SrCu$_{3}$GeAuS$_{8}$ in P-1, #2 / ML-r2SCAN / electron effective mass: 1.5 m_e
amorphous SiO2/HfO2 with an oxide layer of 75% Ce and 25% P / ML-r2SCAN (remark: a learned potential made the glass; this method failed a lab check; the HfO2 is largely crystalline) / threshold voltage shift: -0.56 V
LaAlO$_{3}$(01-12) [R-3c] on a Ca$_{3}$WO$_{6}$(001) [P2$_{1}$/c] substrate / ML-r2SCAN+rVV10 (remark: this method failed a lab check) / work per unit area to separate the interface into two free surfaces: 2.1 J/m2
Re(0001)–ML BiOI interface / ML-r2SCAN+rVV10 with HSE06 band edges (remark: this method failed a lab check) / E$_{c}$ − E$_{F}$ at the interface: -0.6 eV
CuMnCr$_{4}$S$_{8}$ in F-43m, #216 / ML-HSE06 / predicted band gap: 0.0 eV
BaGeF$_{4}$ in P4/nmm, #129, (001) slab / ML-r2SCAN+rVV10 / surface energy per unit area: 0.2 J/m2
amorphous Lu0.7Al0.3O0.91N0.39 on 4H-SiC / ML-r2SCAN with hybrid band edges (remark: a learned potential made the glass; this method failed a lab check) / conduction band offset E$_{c}$(insulator) − E$_{c}$(semiconductor): 0.1 eV
Sc$_{4}$CrP$_{3}$ in I4/mcm, #140 / ML-r2SCAN / Drude plasma energy ħΩ_p: 1.9 eV